Machine-learning estimates, not calculations

HfO2 in Pca21, Sc_Hf-Li_i pair
functional: ML-estimated HSE06
fixed-charge binding energy for Sc_Hf(-1) + Li_i(+1) → Sc_Hf–Li_i(0): 0.46 eV

4H-SiC in P63mc, Sc on the Si sublattice immediately neighbouring Cl occupying one C site
functional: surrogate HSE06
charge-neutral pair binding energy: 3.44 eV

monoclinic ZrO2, complex of indium in place of one zirconium atom and substitutional magnesium on the zirconium sublattice
functional: surrogate HSE06
binding energy (positive if they attract) (In_Zr(-1) + Mg_Zr(0) → In_Zr–Mg_Zr(-1)): 0.47 eV

diamond cubic Si in Fd-3m, P_Si-Cr_i complex
functional: ML-predicted HSE06
binding energy associated with P_Si(+1) + Cr_i(+1) → P_Si–Cr_i(+2): -0.44 eV